Machine-learning estimates, not calculations

Crystal & Symmetry & System & Functional & Result \\
\hline
β-gallium oxide & - & complex of Sn replacing Ga and a Mn interstitial defect (Sn$_{Ga}$–Mn$_{i}$) & ML-DFT-HSE06 & E$_{b}$ (energy released on pairing) for Sn$_{Ga}^{+}$ + Mn$_{i}^{3+}$ ⇌ (Sn$_{Ga}$-Mn$_{i}$)$^{4+}$ -1.26 eV \\
rhombohedral LaAlO3 & R-3c & Zn on La's site next to interstitial K & ML-DFT-HSE06 & E$_{b}$ (energy released on pairing) for E$_{F}$ at the CBM 1.27 eV \\
2H-WS2 & P63/mmc & W on S's site next to Y on W's site & surrogate DFT-HSE06 & E$_{b}$ (energy released on pairing) for W$_{S}^{0}$ + Y$_{W}^{0}$ ⇌ (W$_{S}$-Y$_{W}$)$^{0}$ 0.47 eV \\
AlN (aluminum nitride) & - & complex of Fe replacing Al and a Ni interstitial defect (Fe$_{Al}$–Ni$_{i}$) & ML-DFT-HSE06 & E$_{b}$ (energy released on pairing) for neutral pair from neutral constituents 0.69 eV \\
rutile titanium dioxide & - & complex of S replacing O and a H interstitial defect (S$_{O}$–H$_{i}$) & ML-predicted DFT-HSE06 & E$_{b}$ (energy released on pairing) for S$_{O}^{0}$ + H$_{i}^{+}$ ⇌ (S$_{O}$-H$_{i}$)$^{+}$ 0.12 eV \\
4H-SiC & P63mc & Zn on Si's site next to interstitial O & ML-estimated DFT-HSE06 & E$_{b}$ (energy released on pairing) for neutral pair from neutral constituents 1.44 eV \\
baddeleyite (zirconia) & - & complex of As replacing Zr and Ba replacing Zr (As$_{Zr}$–Ba$_{Zr}$) & ML-predicted DFT-HSE06 & E$_{b}$ (energy released on pairing) for As$_{Zr}^{+}$ + Ba$_{Zr}^{+}$ ⇌ (As$_{Zr}$-Ba$_{Zr}$)$^{2+}$ 0.96 eV \\
GaN (gallium nitride) & - & complex of Si replacing Ga and Ta replacing Ga (Si$_{Ga}$–Ta$_{Ga}$) & ML-DFT-HSE06 & E$_{b}$ (energy released on pairing) for Si$_{Ga}^{+}$ + Ta$_{Ga}^{+}$ ⇌ (Si$_{Ga}$-Ta$_{Ga}$)$^{2+}$ -0.35 eV \\
ZnO (zinc oxide) & - & complex of a Cr interstitial defect and a K interstitial defect (Cr$_{i}$–K$_{i}$) & ML-estimated DFT-HSE06 & E$_{b}$ (energy released on pairing) for Cr$_{i}^{3+}$ + K$_{i}^{+}$ ⇌ (Cr$_{i}$-K$_{i}$)$^{4+}$ -1.18 eV \\
α-quartz germanium dioxide & - & complex of a K interstitial defect and a vanadium interstitial defect & ML-DFT-HSE06 & E$_{b}$ (energy released on pairing) for K$_{i}^{+}$ + vanadium$_{i}^{0}$ ⇌ (K$_{i}$-vanadium$_{i}$)$^{+}$ 0.91 eV \\
InP (indium phosphide) & - & complex of Fe replacing In and Ga replacing P (Fe$_{In}$–Ga$_{P}$) & estimated DFT-HSE06 & E$_{b}$ (energy released on pairing) for E$_{F}$ at midgap 0.89 eV \\
cubic diamond (carbon) & - & complex of substitutional Mg and a Li interstitial defect (Mg$_{C}$–Li$_{i}$) & estimated DFT-HSE06 & E$_{b}$ (energy released on pairing) for Mg$_{C}^{0}$ + Li$_{i}^{+}$ ⇌ (Mg$_{C}$-Li$_{i}$)$^{+}$ 2.72 eV \\
diamond cubic Si & Fd-3m & La on Si's site next to interstitial Cr & ML-predicted DFT-HSE06 & E$_{b}$ (energy released on pairing) for La$_{Si}^{-}$ + Cr$_{i}^{+}$ ⇌ (La$_{Si}$-Cr$_{i}$)$^{0}$ 0.87 eV \\
cubic yttrium oxide & - & complex of Cu replacing Y and Te replacing O (Cu$_{Y}$–Te$_{O}$) & ML-DFT-HSE06 & E$_{b}$ (energy released on pairing) for neutral pair from neutral constituents 2.99 eV \\
α-quartz SiO2 & P3221 & interstitial F next to interstitial K & ML-DFT-HSE06 & E$_{b}$ (energy released on pairing) for E$_{F}$ at the CBM -0.13 eV \\
sinoite (disilicon dinitride oxide) & - & complex of a Be interstitial defect and a H interstitial defect (Be$_{i}$–H$_{i}$) & ML-DFT-HSE06 & E$_{b}$ (energy released on pairing) for Be$_{i}^{2+}$ + H$_{i}^{-}$ ⇌ (Be$_{i}$-H$_{i}$)$^{+}$ 3.55 eV \\
monoclinic HfO2 & P21/c & Sc on Hf's site next to Si on O's site & ML-predicted DFT-HSE06 & E$_{b}$ (energy released on pairing) for Sc$_{Hf}^{-}$ + Si$_{O}^{0}$ ⇌ (Sc$_{Hf}$-Si$_{O}$)$^{-}$ 0.39 eV \\
Ge (germanium) & - & complex of a Mn interstitial defect and a Na interstitial defect (Mn$_{i}$–Na$_{i}$) & ML-predicted DFT-HSE06 & E$_{b}$ (energy released on pairing) for Mn$_{i}^{0}$ + Na$_{i}^{+}$ ⇌ (Mn$_{i}$-Na$_{i}$)$^{+}$ 0.26 eV \\
h-boron nitride & - & complex of F replacing N and a C interstitial defect (F$_{N}$–C$_{i}$) & ML-predicted DFT-HSE06 & E$_{b}$ (energy released on pairing) for F$_{N}^{2+}$ + C$_{i}^{0}$ ⇌ (F$_{N}$-C$_{i}$)$^{2+}$ 1.93 eV \\
zircon (ZrSiO$_{4}$) & - & complex of In replacing Si and Mo replacing Zr (In$_{Si}$–Mo$_{Zr}$) & ML-predicted DFT-HSE06 & E$_{b}$ (energy released on pairing) for E$_{F}$ at midgap 0.59 eV \\
monoclinic InGaZnO$_{4}$ (IGZO) & P2/m & complex of Al replacing Zn and Y replacing Zn (Al$_{Zn}$–Y$_{Zn}$), an ordered alloy & ML-estimated DFT-HSE06 & E$_{b}$ (energy released on pairing) for Al$_{Zn}^{+}$ + Y$_{Zn}^{+}$ ⇌ (Al$_{Zn}$-Y$_{Zn}$)$^{2+}$ -0.25 eV \\
monoclinic HfZrO$_{4}$ (HZO) & Pc & complex of Be replacing Hf and N replacing O (Be$_{Hf}$–N$_{O}$), an ordered alloy & ML-DFT-HSE06 & E$_{b}$ (energy released on pairing) for Fermi level at the host's own trapped hole's level 3.59 eV \\
molybdenite (molybdenum disulfide) & P6$_{3}$/mmc & complex of Al replacing Mo and Li replacing Mo (Al$_{Mo}$–Li$_{Mo}$) & estimated DFT-HSE06 & E$_{b}$ (energy released on pairing) for Al$_{Mo}^{-}$ + Li$_{Mo}^{0}$ + h⁺ ⇌ (Al$_{Mo}$-Li$_{Mo}$)$^{0}$ 1.05 eV \\
zircon-type hafnium silicate & - & complex of Sr replacing Si and a Cl interstitial defect (Sr$_{Si}$–Cl$_{i}$) & surrogate DFT-HSE06 & E$_{b}$ (energy released on pairing) for neutral pair from neutral constituents 3.16 eV \\